Estimates from a network trained on simulations:

ML-r2SCAN with HSE06 band edges run on MoPt2Si3 on In2AsP(001) (remark: this method failed a lab check) finished: Schottky barrier Φn = 0.02 eV
ML-r2SCAN with HSE06 band edges run on Rh3Se8 contact on AlGaAs2(001) (remark: this method failed a lab check) finished: Schottky barrier Φn = 1.03 eV
ML-r2SCAN with HSE06 band edges run on TiAl3 contact on ZnTe(001) (remark: this method failed a lab check) finished: Schottky barrier Φn = 1.09 eV
ML-r2SCAN with HSE06 band edges run on CoSi contact on c-BN(001) (remark: this method failed a lab check) finished: Schottky barrier Φn = 3.07 eV
ML-r2SCAN with HSE06 band edges run on MnCoSi contact on c-BN(001) (remark: this method failed a lab check) finished: Schottky barrier Φn = 3.22 eV
ML-r2SCAN with HSE06 band edges run on Zr2Ag contact on diamond(110) (remark: this method failed a lab check) finished: Schottky barrier Φn = 4.36 eV
ML-r2SCAN with HSE06 band edges run on ReSi contact on β-Ga2O3(-201) (remark: this method failed a lab check) finished: Schottky barrier Φn = -0.14 eV
ML-r2SCAN with HSE06 band edges run on SrSi contact on AlGaN2(0001) (remark: this method failed a lab check) finished: Schottky barrier Φn = 0.57 eV
ML-r2SCAN with HSE06 band edges run on MgY contact on GaP(001) (remark: this method failed a lab check) finished: Schottky barrier Φn = 0.87 eV
ML-r2SCAN with HSE06 band edges run on Ag3Sn contact on c-BN(001) (remark: this method failed a lab check) finished: Schottky barrier Φn = 3.24 eV
ML-r2SCAN with HSE06 band edges run on RuB2 on InAs(001) (remark: this method failed a lab check) finished: Schottky barrier Φn = -0.45 eV
ML-r2SCAN with HSE06 band edges run on NbTe2 contact on AlGaN2(10-10) (remark: this method failed a lab check) finished: Schottky barrier Φn = 1.89 eV